Predictions of a model fitted to DFT for known or invented materials (not first-principles results)

ML-DFT (r2SCAN) run on LaRu₂Ir₂ (No. 129) finished: formation enthalpy = -0.27 eV/atom
ML-RPBE run on Ga₂AlAs₃(1 1 6) surface (No. 119) finished: RPBE ΔE_ads(*O) = 0.33 eV
ML-r2SCAN+rVV10 run on Fm-3m Ag(111) on R-3m Bi2Se3(0001) (remark: this method failed a lab check) finished: ideal work of separation = 0.72 J/m2
ML-r2SCAN with HSE06's shift run on melt-quenched amorphous P₁₅Ge₆Te₄₀S₃₉ (remark: a learned potential made the glass; this method failed a lab check) finished: predicted optical band gap (Tauc) = 0.90 eV
ML-r2SCAN+rVV10 run on KNa₂TlI₄(1 0 2̄) surface (No. 10) finished: E_vac − E_VBM = 5.62 eV
ML-r2SCAN+rVV10 run on CoSi₂(110)/single-layer BiOBr finished: work of separation without relaxation = 0.29 J/m2
ML-r2SCAN+D3 run on melt-quenched amorphous As₁₇Ge₁₈Sb₈Te₅₄Se₃ (remark: a learned potential made the glass) finished: energy of formation per atom = 0.06 eV/atom
ML-DFT (r2SCAN) run on HfVMo(0001) surface (No. 143) finished: WF = 3.55 eV
ML-r2SCAN+rVV10 run on Pb(100)/single-layer ZrSe₃ finished: work of separation without relaxation = 0.72 J/m2
ML-r2SCAN+U and HSE06 run on LiMnVO₄ (No. 91) finished: high-frequency dielectric constant = 4.52
ML-r2SCAN+rVV10 run on La4B2CI5 (C2/m) finished: predicted Eg = 0.00 eV
ML-DFT (r2SCAN) run on Y3Ir on amorphous ZrO2 (remark: a learned potential made the glass) finished: ideal work of separation with unrelaxed surfaces = 3.98 J/m2
ML-DFT (r2SCAN) run on Ca₂Hf₃O₈(101̄0) surface (No. 186) finished: E_vac − E_VBM = 5.88 eV
ML-DFT (r2SCAN) run on BaSiB₂Se₆ (No. 1) finished: electron effective mass = 0.79 m0
ML-HSE06+SOC run on junction between GaAs and In₀.₃₁₂₅Al₀.₆₈₇₅P, (001) orientation, at the in-plane lattice constant of In₀.₃₇₅Ga₀.₆₂₅As (remark: this method failed a lab check) finished: conduction band offset Ec(In₀.₃₁₂₅Al₀.₆₈₇₅P) − Ec(GaAs) = 0.19 eV
ML-DFT (r2SCAN) run on melt-quenched amorphous Si₀.₄₉Mg₀.₃₅Sc₀.₁₆O₀.₉₇₄N₀.₃₉₈ (remark: a learned potential made the glass) finished: energy of formation per atom = -2.47 eV/atom